magnesium cadmium telluride MgCdTe2 [No. 26], magnesium-site lithium, growth conditions giving the lowest defect formation energy
functional: ML-r2SCAN+rVV10 with HSE06 band edges
remark: further charges may be stable
formation energy with the Fermi level at midgap: 0.2 eV

barium platinum gold antimonide BaPtAuSb2 [No. 11], gold vacancy diffusion, path: the easiest
functional: ML-r2SCAN on a learned potential's paths
barrier height for migration: 1.2 eV

glassy Ga10Sb48Se42 (at.%)
functional: ML-r2SCAN with HSE06's shift
remark: a learned potential made the glass; this method failed a lab check
predicted band gap energy by the Tauc method: 0.6 eV

(1 1 -1)-oriented SrNd7Ta8Pd8N16 surface [No. 1]
functional: ML-r2SCAN meta-GGA
surface energy γ: 1.5 J m-2

Sb(0001)/VC(001) interface
functional: ML-r2SCAN+rVV10
remark: this method failed a lab check
separation work: 0.6 J m-2

Pm-3m RuAl(110)/Fm-3m CsF(100) stack
functional: ML-r2SCAN+rVV10 with HSE06 band edges
remark: this method failed a lab check
n-SBH: 2.6 eV

Tl(0001)/Sn-ended CaSnO3(010) interface
functional: ML-r2SCAN+rVV10 with HSE06 band edges
n-SBH: 1.1 eV

ZnRh2O4 spinel, zinc-site nickel
functional: ML-DD-RSH-CAM
remark: further charges may be stable
(+/0) donor level above the valence band: 0.6 eV

Na3Li3Y2C6O18 [No. 4]
functional: ML-r2SCAN and HSE06
εs: 7

amorphous Al49Hf34Si17 oxynitride with 50% N
functional: ML-r2SCAN+rVV10
remark: a learned potential made the glass
formation energy: -2.3 eV per atom

lead palladium sulfide PbPd2S4 [No. 11], neutral vacancy on the lead sublattice, Pb-rich chemical potentials
functional: ML-r2SCAN meta-GGA
defect formation enthalpy ΔHf: 2.6 eV

In0.75Al0.1875Ga0.0625As/InAs heterostructure on GaAs(001)
functional: ML-HSE06 + spin-orbit coupling
remark: this method failed a lab check
valence band offset of the first layer with respect to the second layer: -0.2 eV

Na2Ga4Te7Se2 [P21/m]
functional: ML-r2SCAN+rVV10
modulus of rigidity (G): 12 GPa

bismuth silver chloride BiAg2Cl5 [No. 71]
functional: ML-HSE06 hybrid DFT
predicted bandgap energy: 2.8 eV

Ga6Si4Ge2Pd3 [No. 187]
functional: ML-r2SCAN meta-GGA
bulk resistivity at room temperature: 30 micro-ohm cm

(1 1 2)-oriented TaVFe2CoNiRu2 surface [No. 47]
functional: ML-BEEF-vdW, on RPBE's structures
H adsorption energy (BEEF-vdW): -0.7 eV